Estimated by a model fitted to DFT

According to ML-predicted r²SCAN+rVV10, the IrO2(100)/Cu3Au(111) interface (remark: this method has passed no lab check, and failed one on pairs that react) has a work of separation of 2.28 J/m².
At the ML-predicted r²SCAN+rVV10 level, a film of Cu2SnTe3(101) on FeNi3(111) shows a work of separation of 1.99 J/m².
At the ML-predicted r²SCAN+rVV10 level, the TiN(001)/Re(0001) interface (remark: this method has passed no lab check, and failed one on pairs that react) shows a work of separation of 2.41 J/m².
According to ML-predicted r²SCAN+rVV10, a film of MnPt(001) on PtTe(0001) has a work of separation of 1.91 J/m².
According to ML-predicted r²SCAN+rVV10, P-6m2 InSe(0001) on P-3m1 AgScSe2(0001) has a work of separation of 0.6 J/m².
According to ML-predicted r²SCAN+rVV10, a film of Ni3C(01-12) on Ir3Si(101) has a work of separation of 4.44 J/m².
According to ML-predicted r²SCAN+rVV10, a film of Mo3Ga(110) on Sr3SnO(110) has a work of separation of 2.09 J/m².
At the ML-predicted r²SCAN+rVV10 level, a film of TmIn3(110) on NbC(100) shows a work of separation of 1.71 J/m².
According to ML-predicted r²SCAN+rVV10, a film of TiIr3(110) on BaO(100) (remark: this method failed a lab check: work of separation) has a work of separation of 1.35 J/m².
At the ML-predicted r²SCAN+rVV10 level, Im-3m Nb(111) on Fm-3m ZrB12(111) shows a work of separation of 5.37 J/m².
At the ML-predicted r²SCAN+rVV10 level, R-3m SrCN2(01-12) on Cmme Pb2OClF(010) shows a work of separation of 0.39 J/m².
At the ML-predicted r²SCAN+rVV10 level, a film of BaBr2(100) on Mg2V2O7(010) shows a work of separation of 0.7 J/m².